Learned estimates of DFT results for known or invented materials (not first-principles results).

When the (221) surface of Ti3TaC3 [Pm-3m] is calculated with ML-r2SCAN, the surface energy is 2.56 J/m².